compound & space group & functional & remark & result \\
\hline
cubic CoRh$_7$ & Fm$\bar{3}$m, No. 225 & ML-r2SCAN & probably metallic, and in good metals electrons carry most of the heat & minimum lattice thermal conductivity 1.29 W m-1 K-1 \\
rhombohedral InOF & R$\bar{3}$, No. 148 & ML-r2SCAN & - & splitting of the top two valence bands 0.010 eV \\